Estimates for ideal, clean interfaces

monoclinic CuAl(10-1)/tetragonal Ca3BN3(110) interface; ML-estimated r2SCAN+rVV10 (remark: this method failed a lab check: work of separation); work of separation (WoS) 1.59 J m⁻²
orthorhombic Ba2ZnBi2(110)/tetragonal TlInSe2(100) interface; ML-estimated r2SCAN+rVV10; work of separation (WoS) 0.61 J m⁻²
stannite Ag2ZnSnS4(001)/γ-Bi2MoO6(110) interface; ML-estimated r2SCAN+rVV10; work of separation (WoS) 0.54 J m⁻²
orthorhombic PtSi(101)/anti-ThCr2Si2-type La2BiO2(103) interface; ML-estimated r2SCAN+rVV10; work of separation (WoS) 1.59 J m⁻²
trigonal SrZn2P2(0001)/cubic LiCl(100) interface; ML-estimated r2SCAN+rVV10; work of separation (WoS) 0.45 J m⁻²
Zn(0001)/LaInO3(100); ML-estimated r2SCAN+rVV10 (remark: this method failed a lab check: a work of adhesion's change between two substrates); interfacial cleavage energy 1.06 J m⁻²
cubic GaAs(110)/orthorhombic ScAlN2(010) [wurtzite (10-10)] interface; ML-estimated r2SCAN+rVV10; work of separation (WoS) 1.31 J m⁻²
orthorhombic Pt2Ge3(201)/orthorhombic Sr3GeO(010) interface; ML-estimated r2SCAN+rVV10 (remark: this method failed a lab check: work of separation); work of separation (WoS) 1.54 J m⁻²
perovskite Ti3AlC(110)/cubic PbSe(110) interface; ML-estimated r2SCAN+rVV10 (remark: this method failed a lab check: work of separation); work of separation (WoS) 2.88 J m⁻²
cubic SrPd2(100)/hexagonal WC(10-10) interface; ML-estimated r2SCAN+rVV10; work of separation (WoS) 3 J m⁻²
Pmmn TaNi3(001) on P-3m1 SiTe2(0001); ML-estimated r2SCAN+rVV10; work of separation (WoS) 2.38 J m⁻²
body-centered tetragonal In(110)/hexagonal GaN(0001)B interface; ML-estimated r2SCAN+rVV10 (remark: this method failed a lab check: work of separation); work of separation (WoS) 2.2 J m⁻²